These calculated values have been blurred a little, so none is exact

| Formula | System | Method | Remark | Ec − ε(4-/3-) [eV] |
|---|---|---|---|---|
| 4H-SiC | silicon divacancy | approximate HSE06 | v_Si–v_Si(-3) can rearrange into a lower defect; the host may rearrange around v_Si–v_Si(-3); v_Si–v_Si(-4) can rearrange into a lower defect; v_Si–v_Si(-4) may not be converged | -0.43 |